Surrogate-model predictions

estimated HSE06 run on diamond cubic elemental silicon (#227), complex of phosphorus on a lattice site and interstitial carbon finished: E_b for P_Si[+] + C_i[-] + e⁻ -> (P_Si-C_i)[-] (energy released on pairing) = 1.11 eV
ML-HSE06 run on alpha-quartz silicon(IV) oxide, complex of a nitrogen dopant on an oxygen site and an yttrium dopant on a silicon site finished: E_b for N_O[0] + Y_Si[0] -> (N_O-Y_Si)[0] (energy released on pairing) = 1.69 eV
ML-estimated HSE06 run on bixbyite diindium trioxide (#206), complex of an arsenic dopant on an indium site and a carbon dopant on an oxygen site finished: E_b for E_F at the CBM (energy released on pairing) = 2.6 eV
ML-estimated HSE06 run on diamond (carbon), complex of nitrogen on a lattice site and silicon on a lattice site finished: E_b for N_C[+] + Si_C[0] -> (N_C-Si_C)[+] (energy released on pairing) = 1.14 eV
estimated HSE06 run on corundum (aluminum(III) oxide), complex of a carbon dopant on an aluminum site and a molybdenum dopant on an aluminum site finished: E_b for E_F at the VBM (energy released on pairing) = -0.72 eV
ML-estimated HSE06 run on wurtzite aluminium nitride (#186), complex of a beryllium dopant on an aluminum site and an iron dopant on an aluminum site finished: E_b for Be_Al[-] + Fe_Al[-] -> (Be_Al-Fe_Al)[2-] (energy released on pairing) = -0.43 eV
surrogate HSE06 run on 3C-carborundum (#216), complex of a beryllium dopant on a silicon site and an oxygen dopant on a carbon site finished: E_b for Be_Si[-] + O_C[2+] -> (Be_Si-O_C)[+] (energy released on pairing) = 2.27 eV
estimated HSE06 run on monoclinic hafnium(IV) oxide (#14), complex of an arsenic dopant on an oxygen site and a strontium dopant on a hafnium site finished: E_b for As_O[5+] + Sr_Hf[2-] -> (As_O-Sr_Hf)[3+] (energy released on pairing) = 3.34 eV
surrogate HSE06 run on beta-gallium sesquioxide (#12), complex of a calcium dopant on a gallium site and interstitial fluorine finished: E_b for neutral defects (energy released on pairing) = 1.14 eV
surrogate HSE06 run on cubic yttrium sesquioxide (#206), complex of an iron dopant on an yttrium site and a zinc dopant on an yttrium site finished: E_b for Fe_Y[0] + Zn_Y[0] -> (Fe_Y-Zn_Y)[0] (energy released on pairing) = 0.7 eV
ML-predicted HSE06 run on hexagonal boron nitride, complex of an arsenic dopant on a nitrogen site and a carbon dopant on a boron site finished: E_b for As_N[0] + C_B[-] -> (As_N-C_B)[-] (energy released on pairing) = 2.18 eV
estimated HSE06 run on beta-trisilicon tetranitride, complex of an arsenic dopant on a nitrogen site and a lutetium dopant on a silicon site finished: E_b for As_N[2+] + Lu_Si[+] + h⁺ -> (As_N-Lu_Si)[4+] (energy released on pairing) = 2.95 eV